FeRh15O24 (P1) by ML-r2SCAN+U → transverse speed of sound 3.50 km s⁻¹
ScBiO4 (C2/c), at 300 K by ML-r²SCAN → volumetric specific heat at constant volume 2.67 MJ/(m³ K)